A fitted model's guesses.

Within ML-r2SCAN with HSE06 band edges, Si on N's site in Mg(N3)2 [P21/m] (remark: further charges may be stable) is found to have a transition level above valence band (+1/0) of 1.85 eV. A F(O) center in orthorhombic Zn₂AlO₂N [Cmc2₁] was studied in ML-r2SCAN with HSE06 band edges (remark: further charges may be stable), where its transition level above valence band (+1/0) equals 3.28 eV. A Fe(Mg) center in orthorhombic ordered Mg₀.₅Zn₀.₅O [Pmc2₁] was studied in ML-HSE06 hybrid DFT (remark: further charges may be stable), where its transition level above valence band (+1/0) equals 3.04 eV. A F(O) center in orthorhombic CaGeWO₆ [Cmc2₁] was studied in ML-r2SCAN with HSE06 band edges (remark: further charges may be stable), where its transition level above valence band (+1/0) equals 3.53 eV. Within ML-r2SCAN with HSE06 band edges, a Si(Cr) center in trigonal CrSi₃₅C₃₆ [P3m1] (remark: further charges may be stable) is found to have a transition level above valence band (+1/0) of 0.20 eV. Within ML-r2SCAN with HSE06 band edges, a Hᵢ center in tetragonal Ra₃Sc₂O₅F₂ [I4/mmm] (remark: further charges may be stable) is found to have a transition level above valence band (+1/0) of 3.38 eV. Within ML-DD-RSH-CAM, a F(S) center in tetragonal silicon(IV) sulfide [I4̄2d] (remark: further charges may be stable) is found to have a transition level above valence band (+1/0) of 2.56 eV. Al on Zn's site in ZnSiAsP [Cc] was studied in ML-r2SCAN with HSE06 band edges (remark: further charges may be stable), where its transition level above valence band (+1/0) equals 1.78 eV. Within ML-r2SCAN+rVV10 with HSE06 band edges, I on O's site in VO(PO4) [P4/n] (remark: further charges may be stable) is found to have a transition level above valence band (+1/0) of 1.94 eV. A Liᵢ center in rhombohedral zinc metagermanate [R3̄c] was studied in ML-r2SCAN with HSE06 band edges (remark: further charges may be stable), where its transition level above valence band (+1/0) equals 3.80 eV. Within ML-HSE06 hybrid DFT, Gd on Na's site in BaNaPO4 [Cmcm] (remark: further charges may be stable; 4f levels left out) is found to have a transition level above valence band (+1/0) of 5.85 eV. A Mn(Sn) center in tetragonal TiSnO₄ [I4₁md] was studied in ML-HSE06 hybrid DFT (remark: further charges may be stable), where its transition level above valence band (+1/0) equals 0.27 eV. An Yᵢ center in rhombohedral AgYO₂ [R3̄m] was studied in ML-HSE06 hybrid DFT (remark: further charges may be stable), where its transition level above valence band (+1/0) equals 2.81 eV. Within ML-r2SCAN+rVV10 with HSE06 band edges, a F(S) center in triclinic diarsenic trisulfide [P1̄] (remark: further charges may be stable) is found to have a transition level above valence band (+1/0) of 0.96 eV. Within ML-DD-RSH-CAM, a P(S) center in orthorhombic zirconium trisulphide [Cmcm] (remark: further charges may be stable) is found to have a transition level above valence band (+1/0) of 0.95 eV. A Li(Ca) center in monoclinic CaBi₂O₄ [C2/m] was studied in ML-HSE06 hybrid DFT (remark: further charges may be stable), where its transition level above valence band (+1/0) equals 0.26 eV. A Mg(Na) center in triclinic ordered K₁.₂₅Na₀.₇₅MoO₄ [P1] was studied in ML-r2SCAN with HSE06 band edges (remark: further charges may be stable), where its transition level above valence band (+1/0) equals 4.62 eV. Within ML-r2SCAN with HSE06 band edges, a Si(Ga) center in rhombohedral Ga₄C₃ [R3̄m] (remark: further charges may be stable) is found to have a transition level above valence band (+1/0) of 1.59 eV. Al on Sc's site in Sc2O3 [Ia-3] was studied in ML-r2SCAN with HSE06 band edges (remark: further charges may be stable), where its transition level above valence band (+1/0) equals 0.65 eV. A Liᵢ center in monoclinic Fr₇CsTlIn₇Br₂₄ [C2/c] was studied in ML-r2SCAN+rVV10 with HSE06 band edges (remark: further charges may be stable), where its transition level above valence band (+1/0) equals 2.35 eV. Within ML-r2SCAN+rVV10 with HSE06 band edges, a Br(Te) center in monoclinic Tl₆Te₇ [P2₁/m] (remark: further charges may be stable) is found to have a transition level above valence band (+1/0) of 0.45 eV. A Mg(Na) center in triclinic sodium orthogermanate [P1̄] was studied in ML-r2SCAN with HSE06 band edges (remark: further charges may be stable), where its transition level above valence band (+1/0) equals 4.48 eV. A F(O) center in tetragonal bismuth orthovanadate [I4₁/a] was studied in ML-HSE06 hybrid DFT (remark: further charges may be stable), where its transition level above valence band (+1/0) equals 1.89 eV. Within ML-HSE06 hybrid DFT, a Nd(Cd) center in cubic ordered CdTe₀.₈₇₅Se₀.₁₂₅ [F4̄3m] (remark: further charges may be stable; 4f levels left out) is found to have a transition level above valence band (+1/0) of 1.41 eV.